These calculated values have been blurred a little, so none is exact

crystal  space group  case  theory  remark  result
CaF2  Fm-3m  O_F–O_F  approximate hybrid DFT (HSE06)  -  pair binding energy for neutral pair from neutral constituents (> 0 is attractive) 2.01 eV
theta-Al2O3  -  Hf_Al–Hf_Al  approximate hybrid DFT (HSE06)  -  pair binding energy for Fermi energy at mid-gap (> 0 is attractive) 0.01 eV
zircon-type HfSiO4  -  Si_Hf–Si_Hf  approximate hybrid DFT (HSE06)  -  trap depth E_c − E_t (3+/2+) 6.67 eV
rutile GeO2  P4_2/mnm  interstitial As (As_i) diffusion, q=+5  approximate DFT (r2SCAN)  -  E_mig along [1 0 0] 1.42 eV
2H-MoS2  P63/mmc  O on S's site next to Se on S's site  approximate hybrid DFT (HSE06)  -  pair binding energy for neutral pair from neutral constituents (> 0 is attractive) -0.09 eV
GaN  -  O_N–N_i  approximate hybrid DFT (HSE06)  O_N–N_i(-2) has rearranged away from the named sites  pair binding energy for Fermi energy at the conduction band edge (> 0 is attractive) 1.5 eV
diamond cubic Si  Fd-3m  Sb on Si's site next to Sb on Si's site  approximate hybrid DFT (HSE06)  -  pair binding energy for Fermi energy at the conduction band edge (> 0 is attractive) -0.57 eV
baddeleyite-type HfO2  -  Ti_Hf–O_i  approximate hybrid DFT (HSE06)  -  pair binding energy for (Ti_Hf–O_i)[2+] from Ti_Hf[0] + O_i[2+] (> 0 is attractive) 0.54 eV
monoclinic ZrO2  -  Cl_O–Y_Zr  approximate hybrid DFT (HSE06)  -  acceptor ionization energy (0/1-) 4.1 eV
c-BN  -  C_N–S_N  approximate hybrid DFT (HSE06)  -  pair binding energy for (C_N–S_N)[1+] from C_N[0] + S_N[1+] (> 0 is attractive) 0.79 eV
rhombohedral LaAlO3  R-3c  interstitial Fe (Fe_i) diffusion, q=0  approximate DFT (r2SCAN)  At the highest saddle the closed shell isn't the lowest electronic state; If the spin changes on the way, to 2 unpaired electrons, the barrier in r2SCAN could be as low as 1.96 eV; If the spin changes on the way, to 2 unpaired electrons, the barrier in HSE06 could be as low as 1.80 eV  3D migration barrier 2.51 eV
monoclinic Ga2O3  -  Ca_Ga–F_O  approximate hybrid DFT (HSE06)  -  pair binding energy for Fermi level at the host's own trapped hole's level (> 0 is attractive) 0.58 eV
β-Si3N4  -  Ge_Si–P_Si  approximate hybrid DFT (HSE06)  -  trap level E_t − E_v (1+/1-) 4.43 eV
ZnTe  -  interstitial P (P_i) diffusion, q=-1  approximate hybrid DFT (HSE06)  The final single points moved r2SCAN's barrier by -0.15 eV, so it depends on the k-points, or on which electronic state a run finds  migration energy along at least the [1 0 -1] direction 0.4 eV
ordered Hf0.5Zr0.5O2  Pc  Sr_Hf–Ta_Hf, an ordered alloy  approximate hybrid DFT (HSE06)  the host may rearrange around Sr_Hf–Ta_Hf(+2); the host may rearrange around Sr_Hf–Ta_Hf(+1)  trap level E_t − E_v (2+/1+) 0.77 eV
hexagonal La2O3  P-3m1  F_O–Y_La  approximate hybrid DFT (HSE06)  -  trap level E_t − E_v (1+/1-) 5.08 eV
bixbyite In2O3  Ia-3  vacancy of O next to a vacancy of O  approximate hybrid DFT (HSE06)  -  pair binding energy for (V_O–V_O)[2+] from V_O[1+] + V_O[1+] (> 0 is attractive) 0.6 eV
Ge  -  Sn_Ge–F_i  approximate hybrid DFT (HSE06)  -  pair binding energy for neutral pair from neutral constituents (> 0 is attractive) 0.27 eV
4H-SiC  P6_3mc  interstitial Ta (Ta_i) diffusion, q=0, unpaired electrons: 1  approximate DFT (r2SCAN)  -  E_mig within the (0 0 1) plane 2.06 eV
Rh  -  V_Rh-mediated Cu_Rh diffusion  approximate DFT (r2SCAN)  -  3D migration barrier 1.17 eV
wurtzite BeO  -  B_Be–Li_Be  approximate hybrid DFT (HSE06)  -  pair binding energy for (B_Be–Li_Be)[2-] from B_Be[1-] + Li_Be[1-] (> 0 is attractive) -0.87 eV
GaP  F-43m  As migration by the vacancy mechanism, zinc-blende, on P's site, paired with a vacancy of P, charge -1  approximate DFT (r2SCAN)  -  3D migration barrier 2.74 eV
2H-WS2  -  C_S–V_S  approximate hybrid DFT (HSE06)  -  pair binding energy for (C_S–V_S)[0] from C_S[0] + V_S[0] (> 0 is attractive) 1.2 eV
GaAs  -  Sn_Ga–H_i  approximate hybrid DFT (HSE06)  -  pair binding energy for (Sn_Ga–H_i)[0] from Sn_Ga[1+] + H_i[1-] (> 0 is attractive) 0.5 eV
Ag  -  V_Ag-mediated Co_Ag diffusion  approximate DFT (r2SCAN)  -  3D migration barrier 1.36 eV
α-quartz SiO2  -  Ge_Si–Mg_Si  approximate hybrid DFT (HSE06)  -  acceptor ionization energy (0/1-) 2.06 eV
rutile SnO2  P4_2/mnm  V_Sn-mediated Sc_Sn diffusion, q=-5  approximate DFT (r2SCAN)  r2SCAN's barrier changed by -0.33 eV from the smaller supercell to the larger, so it may not be converged in the cell's size; The guest and the vacancy have formal charges of one sign, so they may repel, and be kept together only by the definition  3D migration barrier 2.9 eV
wurtzite ZnO  P63mc  Ga on Zn's site next to a vacancy of Zn  approximate hybrid DFT (HSE06)  -  pair binding energy for neutral pair from neutral constituents (> 0 is attractive) 2.44 eV